At the ML-r2SCAN+rVV10 with HSE06 band edges level, a film of TaAs₂ (100) on ScAl₃N₄ (010) [wurtzite (11-20)] (remark: this method failed a lab check) shows an electron barrier of 2.31 eV.
According to ML-r²SCAN, orthorhombic AgAlCd₂Se₄ (No. 31) (temperature: 300) has a mean lattice thermal conductivity with one isotope of each element at 300 K by the Boltzmann equation in r2SCAN of 1.31 W/(m K).